Surrogate-model predictions.

magnesium rhodium zirconium oxide (Mg4Rh2ZrO9) (space group P321, trigonal) | ML-r2SCAN meta-GGA | predicted derivative of the band gap with respect to ln V -1.91 eV
manganese tin iodide (MnSnI6) (space group R-3, rhombohedral) | ML-r2SCAN+U | predicted derivative of the band gap with respect to ln V 1.39 eV